A fitted model's guesses for possibly hypothetical materials

Task: estimate the ML-r2SCAN with HSE06 band edges result for a Mg-on-Y substitution in orthorhombic YGe3N5 (P212121, orthorhombic) (remark: further charges may be stable).
Answer: (-/0) CTL above the VBM 1.01 eV

Q: What does an ML model of the study of adsorption in HSE06 (starting from r2SCAN+rVV10's structures) give for the orthorhombic AgAlP2Se6(0 0 1) surface (Pbca, orthorhombic)?
A: The CO adsorption energy (HSE06) is -0.07 eV.

Q: What does an ML model of the study of adsorption in HSE06+D4 (starting from r2SCAN's structures) give for the (210) surface of IrV (P213)?
A: The energy change on hydrogen adsorption using the HSE06 hybrid functional with Grimme's D4 dispersion is -1.06 eV.

Q: What does ML-r2SCAN give for tetragonal Fe3Pt4Ge (P4/mmm, tetragonal)?
A: The formation energy from the elements is -0.29 eV atom⁻¹.

Q: What does ML-r2SCAN+rVV10 give for 1L α-In2Se3 (octahedral In down) on a Cd(10-10) electrode?
A: The unrelaxed work of separation W_sep is 0.52 J/m2.

Task: estimate the ML-r2SCAN+rVV10 result for amorphous Nb0.9Al0.1O1.72N0.46 (remark: a learned potential made the glass).
Answer: energy of formation ΔE_f -2.53 eV atom⁻¹

Q: What does ML-HSE06 give for matlockite-type CeOBr?
A: The estimated band gap is 3.38 eV.

Task: estimate the ML-r2SCAN+rVV10 with HSE06 band edges result for monolayer HfSe2 on Cu3Au(111) (remark: this method failed a lab check).
Answer: Schottky barrier Φ_n 0.19 eV